Calculated results with some random noise added

## crystalline InGaZnO4, with Ga and Zn ordered in rows, Al on Zn's site next to a vacancy of In
approximate HSE06 results
remark: Al_Zn–v_In can rearrange into a lower defect
transition level below conduction band (-1/-2): 1.36 eV

## alpha-Al2O3, N_O substitution
approximate HSE06 results
ε(+1/0) measured down from the conduction band edge: 6.59 eV

## rutile GeO2 in P42/mnm, Al at a site normally held by Ge and Ga at a site normally held by Ge on neighbouring sites
approximate HSE06 results
distance of the 0/-1 level below the conduction band: 3.55 eV

## 2H-MoS2, Ta on the Mo sublattice with a single Mo vacancy as its nearest neighbour
approximate HSE06 results
remark: Ta_Mo–v_Mo(-3) may not be converged
ε(-2/-3) measured down from the conduction band edge: 0.31 eV